{"formula": "Al₁₀S₁₁", "sg": "P-1, #2", "case": "(101) slab, from the bulk band edges", "xc": "ML-r²SCAN+U", "ionization potential (IP) [eV]": 5.43}
{"formula": "SrPbO₂", "sg": "P2₁/c, #14", "case": "(010) slab, from the bulk band edges", "xc": "ML-HSE06 hybrid DFT", "ionization potential (IP) [eV]": 4.63}
{"formula": "trinickel bis(arsenate) (Ni₃(AsO₄)₂)", "sg": "P-1, #2", "case": "(1-10) slab, from the bulk band edges", "xc": "ML-r2SCAN meta-GGA", "ionization potential (IP) [eV]": 7.44}
{"formula": "Ca₄GeSe₅", "sg": "R-3m, #166", "case": "(01-12) slab, from the bulk band edges", "xc": "ML-r²SCAN+rVV10", "ionization potential (IP) [eV]": 4.61}
{"formula": "LiNdTe2", "sg": "R-3m", "case": "(10-14) surface, from the bulk band edges", "xc": "ML-r²SCAN+rVV10", "remark": "4f levels left out", "ionization potential (IP) [eV]": 4.96}
{"formula": "chalcopyrite BeGeP₂", "case": "(001) slab, from the bulk band edges", "xc": "ML-r2SCAN meta-GGA", "ionization potential (IP) [eV]": 5.66}
{"formula": "LiAuGe₂Cl₆", "sg": "Pa-3, #205", "case": "(100) slab, from the bulk band edges", "xc": "ML-r2SCAN meta-GGA", "ionization potential (IP) [eV]": 7.61}
{"formula": "AgBiS2", "sg": "R-3m", "case": "(10-11) surface, from the bulk band edges", "xc": "ML-HSE06 hybrid DFT", "ionization potential (IP) [eV]": 4.99}
{"formula": "monazite-type yttrium(III) phosphate", "case": "(010) slab, from the bulk band edges", "xc": "ML-HSE06 hybrid DFT", "ionization potential (IP) [eV]": 8.63}
{"formula": "CaZnAsF", "sg": "C2/m, #12", "case": "(201) slab, from the bulk band edges", "xc": "ML-r2SCAN meta-GGA", "ionization potential (IP) [eV]": 3.87}
{"formula": "La₂O₂(SeO₄)", "sg": "C2/c, #15", "case": "(20-1) slab, from the bulk band edges", "xc": "ML-r2SCAN meta-GGA", "ionization potential (IP) [eV]": 6.67}
{"formula": "Cd₂MgSe₂S", "sg": "Cmc2₁, #36", "case": "(010) slab, from the bulk band edges", "xc": "ML-HSE06 hybrid DFT", "ionization potential (IP) [eV]": 6.74}
{"formula": "LiSiB₆", "sg": "Cmce, #64", "case": "(010) slab, from the bulk band edges", "xc": "ML-HSE06 hybrid DFT", "ionization potential (IP) [eV]": 6.01}
{"formula": "Li2ZnGeS4", "sg": "Pc", "case": "(010) surface, from the bulk band edges", "xc": "ML-r2SCAN meta-GGA", "ionization potential (IP) [eV]": 6.52}
{"formula": "Sn2Sb2Cl6", "sg": "P21/c", "case": "(011) surface, from the bulk band edges", "xc": "ML-r²SCAN+rVV10", "ionization potential (IP) [eV]": 6.13}
{"formula": "RbPbBi", "sg": "Pnma, #62", "case": "(101) slab, from the bulk band edges", "xc": "ML-r2SCAN meta-GGA", "ionization potential (IP) [eV]": 3.15}
{"formula": "dialuminum triselenide (Al₂Se₃)", "sg": "P2/m, #10", "case": "(110) slab, from the bulk band edges", "xc": "ML-HSE06 hybrid DFT", "ionization potential (IP) [eV]": 6.31}
{"formula": "Ti2RuO6", "sg": "P42/mnm", "case": "(100) surface, from the bulk band edges", "xc": "ML-r²SCAN+U", "ionization potential (IP) [eV]": 6.74}
{"formula": "C₁₁H₁₆O₆", "sg": "P2₁, #4", "case": "(100) slab, from the bulk band edges", "xc": "ML-r²SCAN+rVV10", "ionization potential (IP) [eV]": 5.87}
{"formula": "Ba₃AlSb₃", "sg": "Cmce, #64", "case": "(100) slab, from the bulk band edges", "xc": "ML-r²SCAN+rVV10", "ionization potential (IP) [eV]": 3.48}
{"formula": "InCrO₄H", "sg": "C2/m, #12", "case": "(11-1) slab, from the bulk band edges", "xc": "ML-HSE06 hybrid DFT", "ionization potential (IP) [eV]": 7.65}
{"formula": "rubidium niobate (RbNbO₃)", "sg": "P-1, #2", "case": "(001) slab, from the bulk band edges", "xc": "ML-HSE06 hybrid DFT", "ionization potential (IP) [eV]": 5.06}
{"formula": "ZnSi67", "sg": "P31c", "case": "(11-20) surface, from the bulk band edges", "xc": "ML-r2SCAN meta-GGA", "ionization potential (IP) [eV]": 4.99}
{"formula": "Ce(H₂PO₂)₃·H₂O", "sg": "P-1, #2", "case": "(001) slab, from the bulk band edges", "xc": "ML-r²SCAN+rVV10", "ionization potential (IP) [eV]": 4.38}
{"formula": "Bi2O3", "sg": "C2/m", "case": "(20-1) surface, from the bulk band edges", "xc": "ML-HSE06 hybrid DFT", "ionization potential (IP) [eV]": 5.78}
{"formula": "Cs₂HgF₄", "sg": "P2₁/m, #11", "case": "(010) slab, from the bulk band edges", "xc": "ML-r²SCAN+rVV10", "ionization potential (IP) [eV]": 6.41}
{"formula": "Ba2OSe", "sg": "I-42d", "case": "(001) surface, from the bulk band edges", "xc": "ML-HSE06 hybrid DFT", "ionization potential (IP) [eV]": 4.27}
{"formula": "NiFeO(AsO₄)", "sg": "Pnma, #62", "case": "(110) slab, from the bulk band edges", "xc": "ML-HSE06 hybrid DFT", "ionization potential (IP) [eV]": 8.33}
{"formula": "CaTh2N3F", "sg": "R-3m", "case": "(10-11) surface, from the bulk band edges", "xc": "ML-HSE06 hybrid DFT", "ionization potential (IP) [eV]": 3.51}
{"formula": "PtGeSe", "sg": "Pca2₁, #29", "case": "(100) slab, from the bulk band edges", "xc": "ML-r2SCAN meta-GGA", "ionization potential (IP) [eV]": 5.56}
{"formula": "NaPrTe₂", "sg": "Fd-3m, #227", "case": "(210) slab, from the bulk band edges", "xc": "ML-r²SCAN+rVV10", "remark": "4f levels left out", "ionization potential (IP) [eV]": 4.96}
{"formula": "SrYSi₄N₇", "sg": "P6₃mc, #186", "case": "(11-20) slab, from the bulk band edges", "xc": "ML-HSE06 hybrid DFT", "ionization potential (IP) [eV]": 6.54}